# Surrogate-model predictions for known or invented materials (not simulated directly)

Crystal  Symmetry  Functional  Formation enthalpy [eV atom⁻¹]
Ga2PtBi2  P4/mbm  ML-r²SCAN+rVV10  -0.1
HoNiZn₄  Cmcm  ML-DFT-r2SCAN  -0.3
F₆Na₂Pu  Ama2  ML-DFT-r2SCAN  -3.5
Bi₃CsLi₂S₃Se₃  C2/m  ML-r²SCAN+rVV10  -0.9